Estimates for ideal, clean interfaces

Calculations on a film of tetragonal Fe$_{2}$B(001) on cubic MgS(100) with surrogate r2SCAN+rVV10 (remark: this method failed a lab check: work of separation) yield a work of interfacial separation of 1.6 J m-2. Calculations on F-43m GaP(100) on P4/nmm BiOF(001) with surrogate r2SCAN+rVV10 yield a work of interfacial separation of 0.7 J m-2. With surrogate r2SCAN+rVV10, we obtain for a film of bcc Na(110) on cubic PbTe(110) (remark: this method failed a lab check: work of separation) a work of interfacial separation of 0.7 J m-2. Calculations on a film of β′-TaRu(110) on trigonal Ti$_{3}$O(0001) with surrogate r2SCAN+rVV10 yield a work of interfacial separation of 4.9 J m-2. Calculations on a film of cubic LaPt$_{2}$(111) on tetragonal Pt$_{3}$Ge(101) with surrogate r2SCAN+rVV10 yield a work of interfacial separation of 3.7 J m-2. With surrogate r2SCAN+rVV10, we obtain for a film of tetragonal Nb$_{5}$Se$_{4}$(110) on CrB-type TaB(111) a work of interfacial separation of 2.1 J m-2. With surrogate r2SCAN+rVV10, we obtain for Pm-3m HoMg(110) on Fm-3m PbTe(110) (remark: this method failed a lab check: work of separation) a work of interfacial separation of 1.6 J m-2. With surrogate r2SCAN+rVV10, we obtain for P213 PtAl(100) on Pnma BaCl2(100) (remark: this method failed a lab check: work of separation) a work of interfacial separation of 0.6 J m-2. Calculations on a film of cubic TaIr$_{3}$(100) on hexagonal Ru(10-10) with surrogate r2SCAN+rVV10 yield a work of interfacial separation of 6.3 J m-2. With surrogate r2SCAN+rVV10, we obtain for a film of C40 TaGe$_{2}$(0001) on C15 NdMg$_{2}$(100) a work of interfacial separation of 2.6 J m-2. With surrogate r2SCAN+rVV10, we obtain for a film of tetragonal TiAl(001) on tetragonal CuInSe$_{2}$(110) (remark: this method failed a lab check: work of separation) a work of interfacial separation of 3 J m-2. Calculations on a film of cubic LaCd(100) on β-BaCu$_{4}$S$_{3}$(010) with surrogate r2SCAN+rVV10 (remark: this method failed a lab check: work of separation) yield a work of interfacial separation of 1.5 J m-2. Calculations on a film of D03 Fe$_{3}$Al(110) on cubic Co$_{2}$MnGa(110) with surrogate r2SCAN+rVV10 yield a work of interfacial separation of 5.3 J m-2. With surrogate r2SCAN+rVV10, we obtain for Pm-3m VTc(111) on R-3 BiI3(01-12) (remark: this method failed a lab check: work of separation) a work of interfacial separation of 2.3 J m-2. With surrogate r2SCAN+rVV10, we obtain for a film of L10 NbIr(101) on CaCu5-type YCo$_{5}$(11-21) a work of interfacial separation of 4.2 J m-2. Calculations on a film of orthorhombic Pd$_{2}$B(101) on orthorhombic Ru$_{4}$Si$_{3}$(010) with surrogate r2SCAN+rVV10 yield a work of interfacial separation of 3.6 J m-2. With surrogate r2SCAN+rVV10, we obtain for a film of monoclinic HfSe$_{3}$(10-1) on rhombohedral CsICl$_{2}$(10-11) a work of interfacial separation of 0.3 J m-2. Calculations on a film of D03 Fe$_{3}$Al(110) on tetragonal PrOI(001) with surrogate r2SCAN+rVV10 (remark: this method failed a lab check: work of separation) yield a work of interfacial separation of 0.4 J m-2. With surrogate r2SCAN+rVV10, we obtain for a film of rhombohedral Ba$_{3}$As$_{2}$O$_{8}$(0001) on columbite CaNb$_{2}$O$_{6}$(100) a work of interfacial separation of 1.4 J m-2. Calculations on P63/mmc Tc(0001) on P63/mmc Al5C3N(0001) with surrogate r2SCAN+rVV10 (remark: this method failed a lab check: work of separation) yield a work of interfacial separation of 2.2 J m-2. Calculations on a film of cubic SrPd$_{2}$(111) on L12 ThRh$_{3}$(100) with surrogate r2SCAN+rVV10 yield a work of interfacial separation of 2.6 J m-2. Calculations on a film of A15 Nb$_{3}$Te(110) on chalcopyrite ZnSnSb$_{2}$(110) with surrogate r2SCAN+rVV10 (remark: this method failed a lab check: work of separation) yield a work of interfacial separation of 3.1 J m-2. With surrogate r2SCAN+rVV10, we obtain for a film of tetragonal CuInS$_{2}$(110) on cubic ScPtSb(110) a work of interfacial separation of 1.3 J m-2. With surrogate r2SCAN+rVV10, we obtain for a film of trigonal AgScSe$_{2}$(0001) on rhombohedral Sr$_{2}$NBr(0001) a work of interfacial separation of 0.5 J m-2. With surrogate r2SCAN+rVV10, we obtain for P-6m2 MoC(11-20) on Pmmn TaNi3(001) a work of interfacial separation of 4.4 J m-2. Calculations on P63/mmc NiAs(10-10) on P3221 SiO2(10-10) with surrogate r2SCAN+rVV10 (remark: this method failed a lab check: work of separation) yield a work of interfacial separation of 1.5 J m-2. Calculations on a film of hexagonal WN(0001) on orthorhombic IrSi(101) with surrogate r2SCAN+rVV10 yield a work of interfacial separation of 5.1 J m-2. With surrogate r2SCAN+rVV10, we obtain for a film of cubic LaZn(110) on orthorhombic Ir$_{2}$Si(010) a work of interfacial separation of 3.6 J m-2. With surrogate r2SCAN+rVV10, we obtain for P6422 TaSi2(10-10) on Pnma Ca3SiO(100) (remark: this method failed a lab check: work of separation) a work of interfacial separation of 2.3 J m-2. With surrogate r2SCAN+rVV10, we obtain for Pm-3m CuAu3(100) on Pm-3m MgAu(100) a work of interfacial separation of 2.7 J m-2. Calculations on a film of body-centered tetragonal In(001) on tetragonal Nb$_{3}$Si$_{2}$(110) with surrogate r2SCAN+rVV10 yield a work of interfacial separation of 2.7 J m-2. With surrogate r2SCAN+rVV10, we obtain for a film of monoclinic Sr$_{2}$Ru$_{3}$O$_{10}$(100) on body-centered tetragonal In(110) a work of interfacial separation of 1.6 J m-2.